Approximate values from a learned model for materials that may not exist (not simulated directly):

Calculations on Sr2Au4Zn3In (P-4m2) with ML-r²SCAN yield an elastic shear modulus of 14.8 GPa.